Task: estimate the ML-r²SCAN result for the a-SiO$_2$/a-HfO$_2$ interface with Ge–Pm oxide interlayer (cation ratio 50:50) (remark: a learned potential made the glass; this method failed a lab check; the HfO2 is largely crystalline).
Answer: ΔV$_T$ -0.29 V

Task: estimate the ML-r2SCAN+rVV10 result for cubic ZrN(100)/tetragonal Bi$_2$O$_2$Se(101) (remark: this method failed a lab check).
Answer: separation work 1.3 J m⁻²

Task: estimate the ML-r2SCAN+rVV10 result for the (010) surface of Be3ZnO4 [Pm].
Answer: surface energy per unit area 1.5 J m⁻²

Q: What does ML-r²SCAN give for VTaO$_5$ [P4/n, No. 85]?
A: The mean linear CTE at room temperature is 11 ×10⁻⁶ K⁻¹.

Q: What does ML-r²SCAN give for a (031)-oriented AuPdRhY surface [Pmmm, No. 47]?
A: The E$_{ad}$ of H using r²SCAN is -0.9 eV.

Q: What does ML-r2SCAN+rVV10 give for NpAlO$_5$ [Pc, No. 7]?
A: The predicted band-gap energy is 0.9 eV.

Task: estimate the ML-HSE result for Al$_4$InCuS$_8$ [F-43m, No. 216].
Answer: predicted band-gap energy 2.0 eV

Q: What does ML-r2SCAN+rVV10 give for the CoAl(110)/YAlO$_3$(001) interface (remark: this method failed a lab check)?
A: The ideal work of separation (W$_{sep}$) is 1.6 J m⁻².

Q: What does ML-r2SCAN+rVV10 give for Ba2SrSnTe4 [P2/m]?
A: The CBM effective mass is 0.4 m_e.

Q: What does ML-r²SCAN give for Zn2Be3Te5 [P21]?
A: The r2SCAN-BTE orientationally averaged lattice thermal conductivity at room temperature in the isotopically pure limit is 15 W/mK.

Q: What does ML-r2SCAN+rVV10 give for amorphous Al64Ba36 oxide (remark: a learned potential made the glass)?
A: The Young's modulus is 70 GPa.

Q: What does ML-RPBE give for a (11-20)-oriented Pd$_5$ScMg$_4$Y$_3$ surface [R3m, No. 160]?
A: The DFT-RPBE adsorption energy E$_{ads}$ of N is -1.6 eV.

Q: What does ML-r²SCAN give for Y$_{15}$TmO$_{24}$ [C2, No. 5]?
A: The static dielectric constant is 13.

Task: estimate the ML-r2SCAN+U result for BiGaTl$_2$O$_6$ [R-3m, No. 166].
Answer: hole effective mass 1.8 m_e

Task: estimate the ML model of a dielectric-dependent hybrid + SOC result for LaLuO3/NaTa0.75Nb0.25O3 on SrSnO3(001) (remark: this method failed a lab check).
Answer: valence-band offset (LaLuO$_3$ minus NaTa$_{0.75}$Nb$_{0.25}$O$_3$) 0.3 eV

Q: What does ML-r²SCAN give for Ga$_7$Pt$_4$K$_3$ [Immm, No. 71]?
A: The formation enthalpy is -0.5 eV atom⁻¹.